Rough figures, taken from calculations and perturbed at random

GeO2 [P3121], Ni migration by the interstitial mechanism, α-quartz, charge +1, unpaired electrons: 1 / approximate HSE06 / migration energy (along [0 0 1]): 0.43 eV
ZnS [F-43m], interstitial nickel diffusion, zinc-blende, charge +1, unpaired electrons: 1 / approximate r2SCAN (remark: The lowest form's or the saddle's largest moves, in the smaller cell and then in HSE06, add up to over 0.8 Å, so HSE06's value is less sure) / migration barrier (in all three dimensions): 0.36 eV
ZrSiO4, Ru_i carrying total charge +2, zircon-type / approximate r2SCAN (remark: At the highest saddle the closed shell isn't the lowest electronic state; If the spin changes on the way, to 2 unpaired electrons, the barrier in r2SCAN could be as low as 1.82 eV; If the spin changes on the way, to 2 unpaired electrons, the barrier in HSE06 could be as low as 1.93 eV) / migration barrier (along [0 0 1]): 1.97 eV
rock-salt TiN, Co_Ti-V_Ti pair / approximate r2SCAN (remark: The lowest form has the vacancy as far from the guest as the definition allows, so they may repel, and be kept together only by the definition) / migration barrier (in all three dimensions): 3.25 eV
SnO [P4/nmm], interstitial argon diffusion, tetragonal, charge 0 / approximate r2SCAN (remark: The lowest form's or the saddle's largest moves, in the smaller cell and then in HSE06, add up to over 0.8 Å, so HSE06's value is less sure) / activation energy for migration (within the (0 0 1) plane): 0.16 eV
LiTaO3 [R3c], interstitial S diffusion, rhombohedral, charge +2 / approximate r2SCAN / migration barrier (in all three dimensions): 1.33 eV
fcc Cu, vanadium–vacancy pair moving on the Cu sublattice / approximate r2SCAN / migration barrier (in all three dimensions): 0.56 eV
TaN [P-6m2], F migration by the vacancy mechanism, WC-type, on N's site, paired with a vacancy of N / approximate r2SCAN / migration barrier (within the (0 0 1) plane): 3.92 eV